Surrogate-model predictions

With ML-predicted HSE06, we obtain for Mo on the In site next to a Nb_In substitution in bixbyite In2O3 a pair binding energy at total charge +3 of -0.54 eV. Calculations on the S vacancy with the Cu_i defect as its nearest neighbour in molybdenite (MoS2) (P63/mmc) with estimated HSE06 (remark: shallow levels aren't counted) yield a transition level below conduction band (+1/0) of 1.23 eV. Calculations on substitutional Bi on the Ge sublattice paired with interstitial O in α-Ge with ML-HSE06 yield a binding energy when E_F lies at mid-gap of 0.01 eV. Calculations on P on Si's site next to Zn on Zr's site in ZrSiO4 (I41/amd) with ML-HSE06 yield a binding energy when E_F lies at mid-gap of 0.93 eV.